None of the values below was calculated or measured; each is a machine-learned estimate of what the named method would yield. Some random noise has been added.

For the E_bind for neutral defects (isolated defects minus complex) of a vacancy of Cu next to Cr on Cu's site in Cu2O (Pn-3m), ML-estimated HSE yields 2.03 eV.
As for the Pt$_{2}$Sn$_{3}$/silicon(110) heterointerface hosting titanium at an interstitial site (remark: an idealized interface), the minimum segregation energy (interface minus semiconductor interior, at the most favourable site) with ML-estimated r²SCAN comes out at -1.9 eV.
Note on an interface holding carbon at a coverage of 0.18 ML between tantalum(110) and wurtzite-type aluminum nitride (11-20) (remark: not checked against measurements): work of separation after relaxation with ML-estimated r²SCAN is 2.1 J m⁻².
Based on ML-estimated HSE, the E_bind (neutral pair from neutral constituents, energy cost of separating the pair) for Sn on Ge's site next to interstitial vanadium in zinc-blende SiGe (F-43m, an ordered alloy) is estimated at about 0.3 eV.
The ML-estimated r²SCAN number for the minimum segregation energy (interface minus semiconductor interior, at the most favourable site) of the S_Si substitutional defect where gold meets SiGe(110) (remark: an idealized interface) is -2.07 eV.
Entry for the Al4V complex in diamond cubic Si (Fd-3m, No. 227) after capturing an interstitial zirconium atom (remark: all defects neutral): ML-estimated HSE interstitial trapping energy = about 1.54 eV.
What does ML-estimated r²SCAN give for the segregation energy (final minus initial energy as the dopant leaves the semiconductor interior for the best interface site) of a single bismuth atom replacing Ge at the interface of germanium(001) with an overlayer of gold (remark: an idealized interface)? -1.3 eV.
